Values estimated by a neural network for possibly hypothetical materials (not calculations).

CaMoO<sub>4</sub> (001) [I4<sub>1</sub>/a] on top of WS<sub>2</sub> (0001) [P6<sub>3</sub>/mmc] by ML-r²SCAN+rVV10 with HSE06 band edges -> valence band offset (film relative to the substrate) -3.0 eV
MoSe<sub>2</sub> in P6<sub>3</sub>/mmc, No. 194, F dopant on a Se site (F<sub>Se</sub>) by ML-r²SCAN+rVV10 with HSE06 band edges (remark: further charges may be stable) -> (+/0) charge transition level above the VBM 0.6 eV